Crystal & Symmetry & Case & Method & Remark & Result \\
\hline
Pd2Ge on In2AsP(110) & - & - & ML-DFT (r2SCAN) & - & γ$_{int}$ 0.68 J m⁻² \\
Fe4 O32 P7 Sb1 Zn8(001) surface & P1 & - & ML-DFT (r2SCAN) & - & surface energy γ 0.62 J m⁻² \\
B1 In4 & P4/mmm & - & ML-r2SCAN+rVV10 & - & estimated band gap E$_{g}$ 0.00 eV \\
amorphous La$_{0.41}$B$_{0.28}$Ti$_{0.2}$Sc$_{0.11}$O$_{1.6}$ & - & - & ML-r2SCAN+rVV10 & a learned potential made the glass & mass density 4.82 g/cm3 \\
Ca1 Cl4 O16 Sn1 & C2/m & - & ML-r2SCAN+rVV10 & - & estimated band gap E$_{g}$ 4.47 eV \\
gallium(010)/α-silicon nitride-structured silicon nitride (0001) & - & - & ML-r2SCAN+rVV10 & this method failed a lab check & ideal work of separation 1.54 J m⁻² \\
Ca6 O8 Pt1 & Fm$\bar{3}$m & - & ML-DFT (r2SCAN) & without LO-TO splitting & highest Γ-point phonon frequency 532 1/cm \\
C$_{12}$H$_{8}$CoN$_{10}$ & Cmmm & - & ML-hybrid DFT (HSE06) & - & estimated band gap E$_{g}$ 3.47 eV \\
amorphous Ti$_{0.45}$Si$_{0.3}$La$_{0.25}$O$_{1.875}$ & - & - & ML-r2SCAN with HSE06's shift & a learned potential made the glass; this method failed a lab check & estimated optical band gap (Tauc) 4.41 eV \\
F8 Rb3 Tl2 & C2/m & - & ML-r2SCAN+U & - & plasma frequency 0.97 eV \\
amorphous AlSiO$_{x}$N$_{y}$ (Al:Si = 51:49, O:N = 91:9) & - & - & an ML model of a learned potential & - & mass density 2.60 g/cm3 \\
F-43m ScNiSb(100) on Pm-3m TmTl(100), fit 3 & - & - & ML-r2SCAN+rVV10 & this method failed a lab check & ideal work of separation 2.76 J m⁻² \\
CAg3Al & P21/c & (11-4) surface & ML-DFT (r2SCAN) & - & surface energy γ 0.98 J m⁻² \\
YVO$_{4}$ (yttrium orthovanadate) & P$\bar{1}$ & (01$\bar{1}$) surface & ML-r2SCAN+rVV10 & - & surface energy γ 0.93 J m⁻² \\
Sc$_{2}$Te$_{2}$S in bilayer form & - & - & ML-r2SCAN+rVV10 & this method failed a lab check & W$_{sep}$ 0.291 J m⁻² \\
Ca1 Cs1 O9 P3 & Pnma & - & ML-DFT (r2SCAN) & - & CBM effective mass 0.52 m0 \\
iridium(111)/potassium tantalate (110) & - & - & ML-r2SCAN+rVV10 & this method failed a lab check & ideal work of separation 0.96 J m⁻² \\
Sr2Mn2OSe2F2 & I4/mmm & F migration by the vacancy mechanism, charge: -1, path: the easiest & ML-HSE06 on a learned potential's paths & - & E$_{mig}$ 0.47 eV \\
Al3 La1 Y2 & P4/mmm & - & ML-DFT (r2SCAN) & - & estimated band gap E$_{g}$ 0.00 eV \\
Fm-3m Rh(100) on F-43m ZnS(110), fit 2 & - & - & ML-r2SCAN+rVV10 with HSE06 band edges & this method failed a lab check & Φ$_{Bn}$ 1.26 eV \\
Ag2 Cs3 Rb1 Sb2 & Pm & - & ML-r2SCAN+rVV10 & - & formation enthalpy -0.48 eV atom⁻¹ \\
scandium trialuminide (111)/polar orthorhombic hafnia-structured hafnium oxide (210) & - & - & ML-r2SCAN+rVV10 & this method failed a lab check & ideal work of separation 1.33 J m⁻² \\
amorphous As37Te55Se8 & - & - & ML-hybrid DFT (HSE06) & a learned potential made the glass & estimated E$_{g}$ excluding tail states 1.37 eV \\
Ge2S & Pnnm & - & ML-DFT (r2SCAN) & without LO-TO splitting & highest Γ-point phonon frequency 337 1/cm \\